# Values estimated by a neural network for real and hypothetical materials (not simulated directly)

ZnO(10-10) covered by TiCu2Al was studied in ML-r2SCAN with HSE06 band edges (remark: this method failed a lab check), where its n-type Schottky barrier equals -0.23 eV.
Ba0.5Sr0.5TiO3/SrZr0.25Ti0.75O3, coherently strained to (001)-oriented KTaO3 was studied in an ML model of a dielectric-dependent hybrid with spin–orbit coupling (remark: this method failed a lab check), where its valence band offset of Ba0.5Sr0.5TiO3 with respect to SrZr0.25Ti0.75O3 equals 0.29 eV.
Within ML-DFT (r2SCAN), a (100) slab of SrCoSi2 (C2/m) is found to have a surface formation energy of 0.98 J/m2.
a Sb3Zr gate electrode on a-SiO2 was studied in ML-DFT (r2SCAN) (remark: a learned potential made the glass), where its work of separation W_sep without relaxation equals 0.12 J/m2.
the β-In2S3(001)/orthorhombic Sr2Sn(001) heterointerface was studied in ML-r2SCAN+rVV10 with HSE06 band edges, where its valence band offset of In2S3 with respect to Sr2Sn equals -2.08 eV.
Within ML-DFT (r2SCAN), MnCu6Te2Rh18 (P31) is found to have a ħω_p of 2.73 eV.
Within ML-DFT (r2SCAN), Ca2SiO4 (I4/mmm) is found to have a hole mass of 1.38 m_0.
ScFe4Ge3 (I4/mmm) was studied in ML-DFT (r2SCAN), where its ħω_p equals 2.43 eV.
Within ML-r2SCAN+rVV10, Sc2OBr3 (C2/m) is found to have a formation energy per atom of -2.43 eV/atom.
A (111) slab of AgAl3Sb2Te2 (P-4m2) (from the bulk band edges) was studied in ML-hybrid DFT (HSE06), where its IP equals 5.24 eV.
Within ML-r2SCAN+rVV10 with HSE06 band edges, a hexagonal TaSi2(10-10) contact on orthorhombic BaCO3(001) (remark: this method failed a lab check) is found to have an n-type Schottky barrier of 1.34 eV.
Cd2Hg2SeS3 (Pmn21) was studied in ML-DFT (r2SCAN), where its predicted energy gap equals 0.49 eV.
Within ML-r2SCAN+D4, C6H4Ag2N4 (P21/c) is found to have a shear modulus of elasticity of 12.2 GPa.
In0.6875Al0.0625Ga0.25As0.6875P0.3125/In0.25Al0.75As0.25Sb0.75, coherently strained to (001)-oriented InP was studied in ML-HSE06 with spin–orbit coupling (remark: this method failed a lab check), where its conduction band offset of In0.25Al0.75As0.25Sb0.75 with respect to In0.6875Al0.0625Ga0.25As0.6875P0.3125 equals 0.79 eV.
Sr2Pb5Cu2S8 (Cccm) was studied in ML-r2SCAN+rVV10, where its conduction-band effective mass equals 0.32 m_0.
Within ML-DFT (r2SCAN), a (110) slab of Co3PdAs2 (P4mm) is found to have a meta-GGA (r2SCAN) adsorption energy for *F of -0.55 eV.